ML estimates for known or invented materials (not calculations)

[an ML model of the study of adsorption in HSE06 (starting from r2SCAN's structures)] Cu15Y4 [I-43d], (111) surface: adsorption energy of S by HSE06 = -2.7 eV
[an ML model of the study of adsorption in HSE06 (starting from r2SCAN's structures)] Ca3Sc2Cd8Pt10 [C2/m], (201) surface: adsorption energy of H by HSE06 = -0.6 eV
[ML-RPBE] trigonal Y2NbC2(01-13) surface [P-3m1, #164]: adsorption energy of H by RPBE = -1.0 eV
[ML-RPBE] Fe3Si [Pm-3m], (111) surface: adsorption energy of O by RPBE = -0.3 eV
[ML-RPBE] cubic Ni2CrGa(110) surface [Fm-3m, #225]: adsorption energy of C by RPBE = 1.6 eV
[ML-DFT (r2SCAN)] tetragonal NiRh3(114) surface [I4/mmm, #139]: adsorption energy of OH by r2SCAN = -0.1 eV
[ML-RPBE] tetragonal Y2NiSn3Rh3(001) surface [P4/mmm, #123]: adsorption energy of H by RPBE = -0.2 eV
[ML-RPBE] hexagonal Zr5InSb3(0001) surface [P63/mcm, #193]: adsorption energy of O by RPBE = -2.7 eV
[ML-DFT (r2SCAN)] trigonal U3In2CuAs6(10-11) surface [P-3, #147]: adsorption energy of CH3 by r2SCAN = 0.4 eV
[ML-DFT (r2SCAN)] triclinic MgAl5(01-1) surface [P1, #1]: adsorption energy of H by r2SCAN = -0.1 eV
[ML-DFT (r2SCAN)] hexagonal ZnGaAl2(10-10) surface [P63/mmc, #194]: adsorption energy of N by r2SCAN = -0.7 eV
[ML-RPBE] trigonal Sr2Au7V12(0001) surface [P-3, #147]: adsorption energy of N by RPBE = 0.6 eV